Machine-learning estimates for materials that may not exist (not first-principles results)

Formula & Symmetry & Method & Resistivity times mean free path along best axis [×10⁻¹⁶ Ω m²] \\
\hline
W2Ni5AlB2 & P4/mbm & ML-r2SCAN meta-GGA & 8 \\
Cd₆CoGa₂ & #38 & ML-r2SCAN meta-GGA & 17 \\
U₆Al₆In₅Bi₂Au₄ & #81 & ML-r2SCAN meta-GGA & 45 \\
V₅MoSb₂ & #115 & ML-r2SCAN meta-GGA & 19 \\
Ti4Mn3Co & P4/mmm & ML-r2SCAN meta-GGA & 10 \\
CaMg3Ir & P21/m & ML-r2SCAN meta-GGA & 15 \\
Ca₂Pt₃Al₉ & #63 & ML-r2SCAN meta-GGA & 26 \\
YPt₂MgSi₂ & #164 & ML-r2SCAN meta-GGA & 10 \\
Ca3Mg9Pd2 & Immm & ML-r2SCAN meta-GGA & 13 \\
Zr₂TiIr₂ & #71 & ML-r2SCAN meta-GGA & 10 \\
CuSn₂USe₄ & #10 & ML-r2SCAN+rVV10 & 40 \\
PtAg₄ & #65 & ML-r2SCAN meta-GGA & 10 \\
VFeRh₁₄ & #123 & ML-r2SCAN meta-GGA & 7 \\
YOsSb₂ & #129 & ML-r2SCAN meta-GGA & 13 \\
BaPtGa₆ & #123 & ML-r2SCAN meta-GGA & 14 \\
LaYMn₂Si₄ & #6 & ML-r2SCAN meta-GGA & 25 \\
MgTi₂Co₃ & #123 & ML-r2SCAN meta-GGA & 14 \\
MgRh3P7 & R-3c & ML-r2SCAN meta-GGA & 35 \\
Ti₄MnV₃ & #123 & ML-r2SCAN meta-GGA & 11 \\
Zr10Pd2Ru15Rh3 & P3m1 & ML-r2SCAN meta-GGA & 15 \\
SrCrN₃ & #11 & ML-r2SCAN meta-GGA & 59 \\
Mn₂Sn & #62 & ML-r2SCAN meta-GGA & 19 \\
V₂Zn₃Fe₉Mo₄ & #39 & ML-r2SCAN meta-GGA & 17 \\
Sn₂NiGe & #69 & ML-r2SCAN meta-GGA & 12 \\